Machine-learning estimates, not calculations

C2/c Cu6Sn5(110)/Fm-3m Al(111) by ML-predicted r2SCAN+rVV10 => work of separation 1.8 J/m²
Fm-3m ThSe(100)/Pnma Cr3C2(101) by ML-predicted r2SCAN+rVV10 => work of separation 3.1 J/m²
Fm-3m PbS(110) on I-42d CdSnAs2(110) by ML-predicted r2SCAN+rVV10 => work of separation 0.9 J/m²
Fd-3m ScNi2(110)/Fm-3m Co2MnGa(110) by ML-predicted r2SCAN+rVV10 => work of separation 4.1 J/m²
R-3m B(10-11)/R-3c TeO3(10-11) by ML-predicted r2SCAN+rVV10 => work of separation 4.2 J/m²
Fm-3m NiSi2(111)/Pnnm NiSb2(010) by ML-predicted r2SCAN+rVV10 => work of separation 1.3 J/m²
Pm-3n Nb3Au(100)/Cmcm ZrTe5(010) by ML-predicted r2SCAN+rVV10 => work of separation 1.9 J/m²
Fm-3m Au(110)/P2_1/c PrCuS2(001) by ML-predicted r2SCAN+rVV10 (remark: this method failed a lab check: work of separation) => work of separation 1.1 J/m²
I4/mmm Bi2O2Se(103)/R-3m RbSmSe2(0001) by ML-predicted r2SCAN+rVV10 => work of separation 0.3 J/m²
Pnma CoB(001) on P63/mcm Zr5Si3(0001) by ML-predicted r2SCAN+rVV10 => work of separation 4.2 J/m²
Pm-3m TbMg(110)/P4_2/mnm MgF2(100) by ML-predicted r2SCAN+rVV10 (remark: this method failed a lab check: work of separation) => work of separation 1 J/m²
P6_422 TaSi2(10-10)/Pm-3m TbMg(110) by ML-predicted r2SCAN+rVV10 => work of separation 2.8 J/m²
Fd-3m MgAl2O4(111)/Fd-3m Co3O4(111) by ML-predicted r2SCAN+rVV10 => work of separation 3.2 J/m²
Pnma SrZnO2(001) on P-3m1 Ba5Ta4O15(0001) by ML-predicted r2SCAN+rVV10 => work of separation 0.7 J/m²
Fm-3m Tl2PtCl6(110)/Pnma La2TiO5(100) by ML-predicted r2SCAN+rVV10 => work of separation 0.5 J/m²
Fm-3m Au(111)/Pnma ScAlO3(100) by ML-predicted r2SCAN+rVV10 (remark: this method failed a lab check: work of separation) => work of separation 0.9 J/m²
I4/mmm La2O2Te(103)/Pn-3m Cu2O(110) by ML-predicted r2SCAN+rVV10 => work of separation 1.6 J/m²
Cmcm InVO4(011)/Pna2_1 MgGeN2(010) by ML-predicted r2SCAN+rVV10 => work of separation 1.5 J/m²
P63/mmc Sr(0001) on P2/c LuTaO4(010) by ML-predicted r2SCAN+rVV10 (remark: this method failed a lab check: work of separation) => work of separation 1 J/m²
P-4m2 AlGaAs2(001) [zincblende (100)] on P4/nmm LaCuOS(102) by ML-predicted r2SCAN+rVV10 => work of separation 0.9 J/m²
Fd-3m LaRu2(111)/P3_221 SiO2(10-10) by ML-predicted r2SCAN+rVV10 (remark: this method failed a lab check: work of separation) => work of separation 3.1 J/m²
Pt(001)/orthorhombic perovskite-structured LaInO3(001) stack by ML-predicted r2SCAN+rVV10 (remark: this method failed a lab check: a work of adhesion's change between two substrates) => work of separation 1.8 J/m²
R-3 ZnPdF6(0001)/P6_3mc BeO(11-20) by ML-predicted r2SCAN+rVV10 => work of separation 0.6 J/m²
P-4m2 AlGaAs2(112) [zincblende (110)]/Pnma LaGaO3(100) by ML-predicted r2SCAN+rVV10 => work of separation 1.7 J/m²
I4_1/amd Zr9S2(101)/I4/mmm TiAl3(112) by ML-predicted r2SCAN+rVV10 => work of separation 2.9 J/m²
Pm-3m SrTiO3(110)/Cmcm DyCl3(010) by ML-predicted r2SCAN+rVV10 => work of separation 0.4 J/m²
P-6m2 WC(10-10)/P4_2/mnm ZnF2(100) by ML-predicted r2SCAN+rVV10 (remark: this method failed a lab check: work of separation) => work of separation 0.5 J/m²
Pnma IrGe(001)/I4/mmm SrGa4(103) by ML-predicted r2SCAN+rVV10 => work of separation 2.1 J/m²
Au(001) on YF3(001) (β-YF3 structure) by ML-predicted r2SCAN+rVV10 (remark: this method failed a lab check: a work of adhesion's change between two substrates) => work of separation 0.6 J/m²
P6_3/mcm Ti5Si3(10-10)/Pnma Ca2Si(011) by ML-predicted r2SCAN+rVV10 (remark: this method failed a lab check: work of separation) => work of separation 2.1 J/m²
R-3m Pt2Te3(0001)/Pm-3n W(111) by ML-predicted r2SCAN+rVV10 => work of separation 2.8 J/m²
P-3m1 Ag2BaS2(0001) on P-3m1 La2O3(01-11) by ML-predicted r2SCAN+rVV10 => work of separation 0.8 J/m²